# Properties predicted by machine learning (not simulated directly)

SrAl₂Pd₃Pt₇ in Cmcm, No. 63 / ML-HSE06 hybrid DFT / estimated band gap 0.00 eV
RbBaBiWO₆ in P1̄, No. 2 / ML-DD-r2SCANH with spin-orbit coupling / estimated band gap 3.74 eV